Estimates for ideal, clean interfaces

| compound | method | remark | work of separation [J/m2] |
|---|---|---|---|
| P4/mmm NbRu(110) on Pmn21 Cu2HgSiS4(110) | ML-estimated r2SCAN+rVV10 | this method failed a lab check: work of separation | 2.1 |
| Ta(100) on a LaCu2(10-11) substrate | ML-estimated r2SCAN+rVV10 | - | 2.87 |
| V3Si(100) on a SrMg(100) substrate | ML-estimated r2SCAN+rVV10 | - | 2.26 |
| Fe3Si(111) on a BaTiSi3O9(0001) substrate | ML-estimated r2SCAN+rVV10 | this method failed a lab check: work of separation | 1.77 |
| Ag(100) on a TiAl3(001) substrate | ML-estimated r2SCAN+rVV10 | - | 2.61 |
| TmTl(110) on a CdTe(110) substrate | ML-estimated r2SCAN+rVV10 | this method failed a lab check: work of separation | 1.16 |
| YAg(110) on a CuAlTe2(001) substrate | ML-estimated r2SCAN+rVV10 | this method failed a lab check: work of separation | 1.7 |
| LaCuO3(01-12) on a SrHg(100) substrate | ML-estimated r2SCAN+rVV10 | - | 5.35 |
| monoclinic BiVO4(110) on a Nd2O3(0001) substrate | ML-estimated r2SCAN+rVV10 | - | 1.11 |
| Bi(0001)/BaO(110) | ML-estimated r2SCAN+rVV10 | this method failed a lab check: a work of adhesion's change between two substrates | 0.64 |
| P-31c Ti6O(0001) on P63/mmc Pt2B(0001) | ML-estimated r2SCAN+rVV10 | - | 5.93 |
| K(100) on a LuMg(100) substrate | ML-estimated r2SCAN+rVV10 | - | 0.62 |
| KPrO2(0001) on a CaO2H2(0001) substrate | ML-estimated r2SCAN+rVV10 | - | 0.53 |
| LiZn(111) on a MgSiN2(010) substrate | ML-estimated r2SCAN+rVV10 | this method failed a lab check: work of separation | 1.34 |
| BeSe(110) on a GaO2H(100) substrate | ML-estimated r2SCAN+rVV10 | - | 0.2 |
| Co(0001) on Nb2C(0001) (anti-CdI2 structure) | ML-estimated r2SCAN+rVV10 | this method has passed no lab check, and failed one on pairs that react | 5.18 |
| FeNi(101) on a TcP3(100) substrate | ML-estimated r2SCAN+rVV10 | this method failed a lab check: work of separation | 3.08 |
| PaN(100) on a ZnSiAs2(100) substrate | ML-estimated r2SCAN+rVV10 | this method failed a lab check: work of separation | 1.23 |
| Mo(110)/ZnAl2O4(001) | ML-estimated r2SCAN+rVV10 | this method failed a lab check: a work of adhesion's change between two substrates | 1.72 |
| ZrGe(001) on a Nb5Te4(110) substrate | ML-estimated r2SCAN+rVV10 | - | 1.18 |
| LaRh(010) on a SrTiO3(110) substrate | ML-estimated r2SCAN+rVV10 | this method failed a lab check: work of separation | 1.25 |
| Sb(0001) on an YCuS2(001) substrate | ML-estimated r2SCAN+rVV10 | this method failed a lab check: work of separation | 0.36 |
| RbHoSe2(10-11) on a Ba3As14(010) substrate | ML-estimated r2SCAN+rVV10 | - | 0.52 |
| Nb2Se(100) on a Dy2O2Te(101) substrate | ML-estimated r2SCAN+rVV10 | this method failed a lab check: work of separation | 1.23 |
| Y5Ge3(0001) on an AlSb(111)B substrate | ML-estimated r2SCAN+rVV10 | this method failed a lab check: work of separation | 1.98 |
| Pt(111)/HfSi2(101) | ML-estimated r2SCAN+rVV10 | this method has passed no lab check, and failed one on pairs that react | 4.28 |
| β-W(110) on a WN(10-10) substrate | ML-estimated r2SCAN+rVV10 | - | 3.73 |
| LaMg3(110) on a Cu2GeS3(010) substrate | ML-estimated r2SCAN+rVV10 | this method failed a lab check: work of separation | 2.16 |
| CuAu(101)/Ti-terminated Ti2AlC(0001) | ML-estimated r2SCAN+rVV10 | this method has passed no lab check, and failed one on pairs that react | 4.03 |
| NbSi2(0001) on a WP2(010) substrate | ML-estimated r2SCAN+rVV10 | - | 2.11 |
| Y2C3(100) on a FePt(001) substrate | ML-estimated r2SCAN+rVV10 | - | 2.76 |
| Gd2Sn2O7(110) on a NaO(10-10) substrate | ML-estimated r2SCAN+rVV10 | - | 1.28 |